Estimates, from a fitted model

Columns: ML-estimated Debye temperature [K]; ML-estimated thermal expansion coefficient [10⁻⁶/K]; ML-estimated volume per atom [Å³/atom]; ML-estimated formation enthalpy [eV per atom]; ML-estimated elastic modulus E [GPa]
Mn$_{2}$SnPd is 242, 16.7, 16.24, -0.33, 100
PrLiTe2 is 199, 19.3, 29.9, -1.5, 49
YbZn$_{2}$CuO$_{4}$ is 352, 6.4, 12.48, -2.1, 110
LuCdPt4 is 234, 9.9, 17.20, -0.74, 190
V2ZnF12 is 307, 21.1, 13.23, -2.7, 42
PrCo2Ga2 [#129] is 307, 12.0, 17.03, -0.46, 120
CeC$_{6}$ is 519, 7.5, 10.66, -0.13, 250
TiB6 is 888, 4.9, 8.53, -0.25, 270